A fitted model's guesses for materials that may not exist (not simulated directly)

Task: estimate the ML-HSE06+SOC result for the CdS0.6875Se0.3125–InAs0.875Sb0.125 heterointerface on InP(001) (remark: this method failed a lab check).
Answer: valence band lineup (CdS0.6875Se0.3125 measured from InAs0.875Sb0.125) -1.42 eV